# Neural-network predictions for materials that may not exist

Ir₃Pt₇ [C2/m]; ML-r2SCAN; reflectance at a wavelength of 550 nm 77.0 %
RbYbGeO₄ [Cm]; ML-r2SCAN; predicted volume deformation potential of the minimum direct band gap -0.88 eV